Neural-network predictions for real and hypothetical materials

compound  space group  method  lowest bulk plasmon energy [eV]
ZnFeGa2  P21/m  ML-DFT (r2SCAN)  14.9